Surrogate-model predictions

- hexagonal GaN, Mn occupying one Ga site next to the Hf-on-Ga substitution: surrogate HSE06 binding energy of the pair in charge state 0 0.62 eV
- 4H-SiC, complex of a vanadium-on-Si substitution and a vanadium-on-Si substitution: ML-HSE06 E$_{b}$ (positive = bound) for Fermi energy at mid-gap 0.48 eV